# Learned estimates of DFT results for materials that may not exist (not calculations)

With ML-DD-RSH-CAM, we obtain for O vacancy in HfZr3Sn4O12 [P1] (remark: further charges may be stable) an E(0/+) - E_VBM of 2.14 eV.

Calculations on MgPdCu4 [P21/m] with ML-DFT (r2SCAN) yield an estimated band gap of 0.00 eV.

Calculations on an Au3Tm(001) slab [Pmmn, no. 59] with ML-DFT (r2SCAN) yield an E_surf of 1.04 J/m^2.

Calculations on an Al substitutional on Si in AsPSiZn [Cc, no. 9] (under the most favorable growth conditions for the defect) with ML-r2SCAN with HSE06 band edges (remark: further charges may be stable) yield a formation energy with the Fermi level at midgap of -0.02 eV.

Calculations on a solid solution of tellurium in copper at a temperature of 400 K with ML-DFT (r2SCAN) yield a free energy of grain boundary segregation of -0.97 eV.

Calculations on S on O's site in C8H10N6O2 [P21/c] with ML-r2SCAN+rVV10 with HSE06 band edges (remark: further charges may be stable) yield an E(-/0) - E_VBM of 4.04 eV.

Calculations on a film of cubic ScAl3(111) on hexagonal CdS(10-10) with ML-r2SCAN+rVV10 with HSE06 band edges (remark: this method failed a lab check) yield a φ_Bn of 0.17 eV.

With ML-r2SCAN with HSE06 band edges, we obtain for a Cl interstitial in YOCl (yttrium oxide chloride) [P2_1/c, no. 14] (remark: further charges may be stable) an E(-/0) - E_VBM of 1.94 eV.

Calculations on C2/m MgV2O6(001) on Pm-3m RbAu(110) with ML-r2SCAN+rVV10 (remark: this method failed a lab check) yield a work of separation (WoS) of 0.58 J/m^2.

Calculations on an Ag5SbTe4(100) slab [C2/m, no. 12] with ML-r2SCAN+rVV10 yield an E_surf of 0.34 J/m^2.

Calculations on Bi5LaO8 [P2_1/c, no. 14] with ML-hybrid DFT (HSE06) yield an estimated band gap of 0.64 eV.

With ML-DFT (r2SCAN), we obtain for a ZrB12/Si(001) Schottky junction, with segregated Sb an interfacial energy σ of 1.45 J/m^2.